Predictions of a model fitted to DFT for materials that may not exist (not simulated directly)

crystal, symmetry, theory, spectral extent of optical hyperbolicity [eV]
tetragonal SrLaRh₂Si₂, P4mm, ML-DFT (r2SCAN), 0.00